At the ML-r2SCAN+rVV10 level, AgK₅O₂Te [No. 123] shows a vibrational zero-point energy of 29.0 meV per atom.

At the ML-DFT (r2SCAN) level, herbertsmithite (Cl₂Cu₃H₆O₆Zn) shows a vibrational zero-point energy of 142 meV per atom.

According to ML-DFT (r2SCAN), Cu₂O₃Sr [No. 164] has a vibrational zero-point energy of 53.9 meV per atom.

At the ML-DFT (r2SCAN) level, BaO₁₃Si₆ [No. 2] shows a vibrational zero-point energy of 100 meV per atom.

According to ML-DFT (r2SCAN), triclinic CaO₅Si₂ has a vibrational zero-point energy of 93 meV per atom.

According to ML-DFT (r2SCAN), Ge₆Nb₄Ni₅Sn₇Ti [No. 21] has a vibrational zero-point energy of 31.1 meV per atom.

At the ML-DFT (r2SCAN) level, GeMg₆O₈ [No. 225] shows a vibrational zero-point energy of 76 meV per atom.

At the ML-r2SCAN+U level, AlGeO₆Pt₂S₆Te₂ [No. 2] shows a vibrational zero-point energy of 59.6 meV per atom.

At the ML-r2SCAN+U level, Ti5VW3O17 [P-1] shows a vibrational zero-point energy of 69.7 meV per atom.

At the ML-r2SCAN+U level, Hf₂IrLa₂Ni₂O₁₂ [No. 148] shows a vibrational zero-point energy of 61.0 meV per atom.

According to ML-DFT (r2SCAN), BaNdAlO4 [P212121] has a vibrational zero-point energy of 61.5 meV per atom.

According to ML-DFT (r2SCAN), Mg2CAg [R-3] has a vibrational zero-point energy of 51.1 meV per atom.

At the ML-r2SCAN+rVV10 level, CaGa₂Te₄ [No. 125] shows a vibrational zero-point energy of 22.4 meV per atom.

At the ML-r2SCAN+rVV10 level, α-BaP₂Zn₂ shows a vibrational zero-point energy of 32.4 meV per atom.

At the ML-DFT (r2SCAN) level, AlC₂Mo₃ MAX phase shows a vibrational zero-point energy of 62.7 meV per atom.

According to ML-r2SCAN+rVV10, AgPPt [No. 198] has a vibrational zero-point energy of 32.9 meV per atom.